Estimated by a model fitted to DFT

diamond-cubic Ge, nearest-neighbour configuration of Se on the Ge sublattice and the Ga-on-Ge substitution; ML-predicted HSE06; Fermi-level-dependent binding energy at mid-gap: 0.94 eV
wurtzite GaN [P63mc], Y on Ga's site next to Y on Ga's site; ML-predicted HSE06; neutral-state association energy: -0.11 eV